Estimates from a network trained on simulations

ML-DFT (r2SCAN) predicts that the MgNaI2Br(121) surface in Pnma, No. 62 has an ionization potential (IP) of 6.51 eV.